# Properties predicted by machine learning (not first-principles results)

* FrBa2BiO (space group P4/mmm, tetragonal): ML-r²SCAN + SOC r2SCAN band gap with spin-orbit coupling 0.01 eV
* Sc3Mn5AsPt (space group Pm-3m): ML-r²SCAN volume-normalised absorption cross-section of a small spherical particle in water over 400–700 nm 17.2 μm²/μm³